formula & space group & method & ε$_2$^inter(0.75 eV) \\
\hline
Au8 N7 Sc19 & Fm$\bar{3}$m & ML-DFT (r2SCAN) & 32.9 \\
Al9 Au18 La14 Y10 & Immm & ML-DFT (r2SCAN) & 49.1 \\
YTl2 & P63/mmc & ML-DFT (r2SCAN) & 45.7 \\
MgCu2Zn & Fm-3m & ML-DFT (r2SCAN) & 8.0 \\